Surrogate-model predictions

{"formula": "HfO2", "sg": "Pca21", "case": "substitutional W on the Hf sublattice paired with W substituting for Hf", "xc": "ML-HSE06", "remark": "shallow levels aren't counted", "depth of the +4/+3 level below the CBM [eV]": 3.42}
{"formula": "Si-I", "case": "Sb_Si-Se_Si complex", "xc": "ML-estimated HSE06", "binding energy (attraction positive) for Sb_Si(+1) + Se_Si(0) + e⁻ → Sb_Si–Se_Si(0) [eV]": 0.78}
{"formula": "zinc-blende SiGe", "sg": "F-43m", "case": "iron atom at an interstitial site beside sodium substituting for silicon, an ordered alloy", "xc": "ML-HSE06", "energy lowering upon pairing, Na_Si(-2) + Fe_i(0) → Na_Si–Fe_i(-2) [eV]": 0.94}
{"formula": "bixbyite In2O3", "case": "complex of a single In vacancy and substitutional P on the In site at nearest-neighbour separation", "xc": "surrogate HSE06", "remark": "shallow levels aren't counted", "transition level for +2/+1 relative to the VBM [eV]": 1.58}
{"formula": "α-quartz SiO2", "sg": "P3221", "case": "nearest-neighbour pair of interstitial Fe and the Ge-on-Si substitution", "xc": "ML-HSE06", "remark": "shallow levels aren't counted", "transition level above valence band (+1/0) [eV]": 4.03}
{"formula": "SiC", "sg": "F-43m", "case": "S in interstitial configuration, q = -2, 3C", "xc": "ML-predicted HSE06", "migration barrier [eV]": 1.86}
{"formula": "monoclinic ZrO2", "case": "complex of B substituting for Zr and Y on the Zr site", "xc": "estimated HSE06", "binding energy (positive if they attract) (B_Zr(+1) + Y_Zr(-1) → B_Zr–Y_Zr(0)) [eV]": 1.37}
{"formula": "α-Al2O3", "case": "F atom occupying an O site paired with Ta on the Al site", "xc": "ML-estimated HSE06", "binding energy (positive if they attract) (between neutral defects) [eV]": 1.8}
{"formula": "HfZrO4", "sg": "Pc", "case": "Sc_Hf-F_i pair, an ordered alloy", "xc": "surrogate HSE06", "binding energy for E_F pinned at the host's own trapped hole's level [eV]": 0.5}
{"formula": "wurtzite GaN", "case": "extra Ga atom between lattice sites in the first coordination shell of Se at a site normally held by N", "xc": "ML-HSE06", "remark": "shallow levels aren't counted", "energy of the +2/+1 transition above the valence band top [eV]": 3.06}
{"formula": "zinc-blende ZnSe", "case": "substitutional C on the Zn sublattice paired with Te at a Se site", "xc": "surrogate HSE06", "remark": "shallow levels aren't counted", "energy of the +2/0 transition above the valence band top [eV]": 1.17}
{"formula": "wurtzite AlN", "sg": "P63mc", "case": "Sc substituting for Al immediately neighbouring the O interstitial", "xc": "surrogate HSE06", "binding energy of the neutral pair [eV]": 0.52}
{"formula": "zinc-blende GaAs", "case": "Ga substituting for As with P occupying one Ga site as its nearest neighbour", "xc": "estimated HSE06", "binding energy of the +1 complex [eV]": 1.56}
{"formula": "rutile GeO2", "case": "complex of an extra, interstitial H atom and a Ni interstitial", "xc": "ML-predicted HSE06", "remark": "shallow levels aren't counted", "transition level above valence band (+3/+2) [eV]": 1.52}
{"formula": "zinc-blende GaP", "case": "complex of F substituting for P and a vacant P site", "xc": "estimated HSE06", "binding energy (positive if they attract) (F_P(-1) + v_P(-1) → F_P–v_P(-2)) [eV]": 1.02}
{"formula": "diamond-cubic Ge", "sg": "Fd-3m", "case": "N substituting for Ge immediately neighbouring Ti on the Ge sublattice", "xc": "ML-predicted HSE06", "remark": "shallow levels aren't counted", "ε(+1/0) measured down from the conduction band edge [eV]": 0.54}